crystal, space group, method, bulk over shear modulus
BaTa2Se6, #162, ML-r²SCAN+rVV10, 4.1
Y4LaTeSe2, #10, ML-r²SCAN+rVV10, 1.9
Gd2O2(O2), #12, ML-DFT-r2SCAN, 2.5
SrCeN2, #194, ML-DFT-r2SCAN, 2.0
Y6Zn8SnAu7, #8, ML-DFT-r2SCAN, 3.0
La2MnS, #63, ML-r²SCAN+rVV10, 1.8
Sr2Rb2ZnO2Se2, I4/mmm, ML-DFT-r2SCAN, 1.8
BaMnP2O7, P21/c, ML-r²SCAN+U, 2.0
Co4Ni15PtW2, #156, ML-DFT-r2SCAN, 2.3
Zr2Te5, P21/m, ML-r²SCAN+rVV10, 1.6
Hg2TeBr3, #14, ML-r²SCAN+rVV10, 2.5
TaNi3Pt4, I4/mmm, ML-DFT-r2SCAN, 2.3